Compound	Method	Remark	Static relative permittivity εr
amorphous Ti0.64La0.22Nb0.14Ox	ML-DFT-r2SCAN	a learned potential made the glass	28.6
amorphous HfSrOx (Hf:Sr = 93:7)	ML-DFT-r2SCAN	a learned potential made the glass	18.5
amorphous Ge53Co33La14 oxynitride with 81% N	ML-DFT-r2SCAN	a learned potential made the glass	16.0
amorphous Si-Al-O-N (cation ratio Si:Al = 77:23, N/(N+O) = 0.5)	ML-DFT-r2SCAN	a learned potential made the glass	7.17
amorphous Hf0.61Al0.29La0.1Ox	ML-DFT-r2SCAN	a learned potential made the glass	17.0
amorphous Hf67Nb20Y13 oxide	ML-DFT-r2SCAN	a learned potential made the glass	20.3
amorphous Si0.31Ca0.29Ta0.27B0.13Ox	ML-DFT-r2SCAN	a learned potential made the glass	9.8
amorphous Ge20P24Se56	ML-DFT-r2SCAN	a learned potential made the glass	9.6
amorphous Ge–Si–As–Se (25 at.% Ge, 25 at.% Si, 8 at.% As and 42 at.% Se)	ML-DFT-r2SCAN	a learned potential made the glass	12.1
amorphous La-Ti-O-N (cation ratio La:Ti = 88:12, N/(N+O) = 0.22)	ML-DFT-r2SCAN	a learned potential made the glass	27.3
amorphous Hf0.51Nb0.34Ta0.15Ox	ML-DFT-r2SCAN	a learned potential made the glass	19.7
amorphous Al41Si37Zr22 oxide	ML-DFT-r2SCAN	a learned potential made the glass	8.6
amorphous P0.46B0.27Si0.27Ox	ML-DFT-r2SCAN	a learned potential made the glass	4.29
amorphous Ga–As–Sb–Se (22 at.% Ga, 12 at.% As, 13 at.% Sb and 53 at.% Se)	ML-DFT-r2SCAN	a learned potential made the glass	16.5
amorphous GeTaTeSiOx (Ge:Ta:Te:Si = 76:18:4:2)	ML-DFT-r2SCAN	a learned potential made the glass	7.9
amorphous Ge28Si72	ML-DFT-r2SCAN	a learned potential made the glass	15.9